Machine-learning estimates, not calculations

Ga2O3 in C2/m, vacancy-mediated selenium diffusion, β-phase, on O's site, paired with a vacancy of O, charge 0 by ML-estimated r2SCAN → migration barrier 3.66 eV
SiC in F-43m, Cu substituting Si and migrating via a Si vacancy in the 0 charge state, 3C by ML-r2SCAN → hopping barrier for long-range diffusion 3.62 eV
ZrO2, diffusing S interstitials [0], monoclinic by ML-HSE06 → activation energy for migration 1.8 eV
TiO2 in I41/amd, interstitial Ta diffusion, anatase, charge +5 by estimated r2SCAN → migration enthalpy 2.33 eV